Surrogate-model predictions

Crystal	Functional	Remark	Ideal work of separation [J/m^2]
Tl(0001) on MoO3(100) (molybdite structure)	ML-r2SCAN+rVV10	this method failed a lab check: a work of adhesion's change between two substrates	0.79
perovskite CaSnO3(010) covered by InGaAs2(112) [zincblende (110)]	ML-r2SCAN+rVV10	-	0.72
Hf5Ge3(10-10) covered by Ni3S2(10-11)	ML-r2SCAN+rVV10	-	3.34
IrP3(110) covered by Pt(110)	ML-r2SCAN+rVV10	this method failed a lab check: work of separation	4.35
RbH(110) covered by TaSi2(0001)	ML-r2SCAN+rVV10	this method failed a lab check: work of separation	1.14
MgAu(110) covered by ZrTe(10-11)	ML-r2SCAN+rVV10	-	1.84
SrMg2Sb2(10-11) covered by Re(10-10)	ML-r2SCAN+rVV10	this method failed a lab check: work of separation	1.67
FeNi3(111) covered by TiTc(100)	ML-r2SCAN+rVV10	-	4.67
InGaSb2(001) [zincblende (100)] covered by CoSi2(111)	ML-r2SCAN+rVV10	this method failed a lab check: work of separation	1.19
I-42m Cu2CdGeTe4(001) on Fm-3m CaSe(100)	ML-r2SCAN+rVV10	-	0.63
LaNi2(110) covered by NbGa3(112)	ML-r2SCAN+rVV10	-	2.96
Bi2Ir2O7(100) covered by YAg(110)	ML-r2SCAN+rVV10	-	4.07